Estimates, from a fitted model

CsCdH3 is characterized by a room-temperature ML-estimated shear modulus of 11.5 GPa. Actually the ML-estimated shear modulus of ScWFe is 63 GPa. The ML-estimated rigidity modulus of Fe0.94Co0.06 is roughly 75 gigapascals.